Estimated by a model fitted to DFT

V(100)/YGa2(10-11) stack | estimated r²SCAN+rVV10 | interface separation energy 3.03 J m⁻²
La2BiO2(101)/Ir(100) stack | estimated r²SCAN+rVV10 | interface separation energy 2.72 J m⁻²
Pt2Te3(0001)/HfGeO4(001) stack | estimated r²SCAN+rVV10 (remark: this method failed a lab check: work of separation) | interface separation energy 0.35 J m⁻²
Bi(01-12)/RhTe(10-10) stack | estimated r²SCAN+rVV10 | interface separation energy 0.7 J m⁻²
hexagonal NbN(10-10)/LaMg(111) stack | estimated r²SCAN+rVV10 | interface separation energy 2.36 J m⁻²
PdAs2(110)/BaGeF6(01-12) stack | estimated r²SCAN+rVV10 (remark: this method failed a lab check: work of separation) | interface separation energy 0.42 J m⁻²
Al(111)/Pd3Sn(111) stack | estimated r²SCAN+rVV10 | interface separation energy 3.29 J m⁻²
Fm-3m Pd(110) on Pnma TiB(001) | estimated r²SCAN+rVV10 | interface separation energy 4.78 J m⁻²
IrGe(011)/AlInN2(010) [wurtzite (10-10)] stack | estimated r²SCAN+rVV10 (remark: this method failed a lab check: work of separation) | interface separation energy 2.3 J m⁻²
Os(10-10)/LaCd(110) stack | estimated r²SCAN+rVV10 | interface separation energy 3.63 J m⁻²
Na(100)/La2O2S(01-11) stack | estimated r²SCAN+rVV10 (remark: this method failed a lab check: work of separation) | interface separation energy 0.38 J m⁻²
Fe(111)/Mg(10-11) stack | estimated r²SCAN+rVV10 | interface separation energy 2.51 J m⁻²